Approximate values from a learned model for possibly hypothetical materials

Calculations on MgSc2Pt [R-3, No. 148] with ML-DFT-r2SCAN yield a formation energy with spin-orbit coupling of -0.73 eV/atom.